Formula  Space group  Functional  Result
Ca2ScPt7Ge3  I-4m2  ML-r²SCAN  interband contribution to ε2 at 1.5 eV 30.4
CoMnNi₂  No. 123  ML-r²SCAN  λ_dip (reflectance) 577 nm
Cu₂TiO₄  No. 4  ML-r²SCAN  estimated min. direct gap 0.85 eV
BaPdAuP  No. 44  ML-r²SCAN  mean interband ε″ (800–2500 nm) 11.0